TeO2(100) [P4_12_12] contacted by Hf(0001) [P6_3/mmc] by ML-r2SCAN+rVV10 with HSE06 band edges (remark: this method failed a lab check) -> n-type Schottky barrier 1.53 eV
InZnAsTe(02-21) (R3m) by ML-r2SCAN+rVV10 -> ionisation energy 5.24 eV
a-Zn0.34Sn0.24In0.23Zr0.19O1.545 by ML-DFT (r2SCAN) (remark: a learned potential made the glass) -> low-frequency dielectric constant 16.7
AlAs0.75Sb0.25/AlAs0.625Sb0.375 grown on Ge(001) by ML-HSE06 + spin-orbit coupling (remark: this method failed a lab check) -> ΔE_v (AlAs0.75Sb0.25 relative to AlAs0.625Sb0.375) -0.20 eV